C15H11NO2 [C2] was studied in ML-HSE06, where its reflectance R (hν < E_g) equals 0.069.
MgZn2CdHg2Te6 [C2/c] was studied in ML-r2SCAN and r2SCAN+rVV10, where its reflectance R (hν < E_g) equals 0.247.
Zn2ZrO4 [Pbca] was studied in ML-HSE06, where its reflectance R (hν < E_g) equals 0.113.
Within ML-HSE06, Tm3ScS6 [Ia-3] is found to have a reflectance R (hν < E_g) of 0.160.
LuScPt2Sb2 [P-4m2] was studied in ML-r²SCAN, where its reflectance R (hν < E_g) equals 0.380.
Within ML-r2SCAN and r2SCAN+rVV10, Al4Ga2Ge3Te2Se [P-3m1] is found to have a reflectance R (hν < E_g) of 0.254.
K5BiS4 [P21/m] was studied in ML-r²SCAN, where its reflectance R (hν < E_g) equals 0.103.
Li2CaO2 [P63/mmc] was studied in ML-r²SCAN, where its reflectance R (hν < E_g) equals 0.077.
Within ML-HSE06, CaBeTe2 [I-42d] is found to have a reflectance R (hν < E_g) of 0.175.
ZnCoVO4 [C2/m] was studied in ML-HSE06, where its reflectance R (hν < E_g) equals 0.136.
LiVWO6 [P-1] was studied in ML-r2SCAN+U and HSE06, where its reflectance R (hν < E_g) equals 0.113.
Within ML-r²SCAN, YSiO3Br [P-62c] is found to have a reflectance R (hν < E_g) of 0.082.
Within ML-r2SCAN and r2SCAN+rVV10, ZnGeSeS2 [C2/m] is found to have a reflectance R (hν < E_g) of 0.185.
KHC3O2 [P21/c] was studied in ML-HSE06, where its reflectance R (hν < E_g) equals 0.0599.
CsGaTe2 [C2/c] was studied in ML-r²SCAN, where its reflectance R (hν < E_g) equals 0.154.
magnesium zirconate [R-3] was studied in ML-HSE06, where its reflectance R (hν < E_g) equals 0.099.